Estimates for ideal, clean interfaces

formula	functional	remark	work of separation [J/m²]
titanium aluminide (101)/tungsten disilicide (001) stack	ML-estimated r2SCAN+rVV10	this method has passed no lab check, and failed one on pairs that react	3.61
Im-3m Mo(110) on Immm Na2PtO2(001)	ML-estimated r2SCAN+rVV10	this method failed a lab check: work of separation	1.43